cubic TiNiRhSn (F-43m) / ML-r2SCAN / ΔE_f -0.54 eV atom⁻¹
bilayer ZrTiTe4 / ML-r²SCAN+rVV10 (remark: this method failed a lab check) / ideal work of separation 0.343 J/m²